Estimates, from a fitted model

Columns: ML-estimated Debye temperature [kelvins]; ML-estimated mean atomic volume [Å³]; ML-estimated thermal conductivity k [W/(m K)]; ML-estimated formation enthalpy [eV/atom]; ML-estimated bulk modulus K [GPa]
PdAs: 240 16.76 19.2 -0.40 120
CaNi2Zn2: 310 16.64 56 -0.25 82
orthorhombic TaGePt [Pnma]: 250 15.64 5.5 -0.51 208
ScCrGa: 390 16.97 5.4 -0.43 94
Mn0.78Pt0.22: 340 13.93 15.5 -0.30 118
SrPRh3: 270 16.67 16.8 -0.74 133
Ba4V3O10: 360 14.78 1.40 -2.99 91
Lu0.9Fe6Sn5.82Si0.18: 340 16.82 7.2 -0.15 114
BaZn2Bi2: 180 29.6 1.48 -0.49 42.6
orthorhombic Ce3Cd4Si6 [Pnma]: 300 21.0 1.92 -0.48 82
Ni0.85Bi2SeTe3: 150 28.4 0.79 -0.24 36.5
TbGaO3: 510 11.34 5.7 -3.12 188
CeMn4P12: 650 14.45 10.6 -0.59 130
SrGe4: 270 22.3 9.3 -0.30 56
Lu0.9Fe6Sn4.2Mg1.8: 330 17.08 6.6 -0.18 101
cubic Sr0.94Fe3RuSb12.08 [Im-3]: 280 23.1 1.55 -0.21 92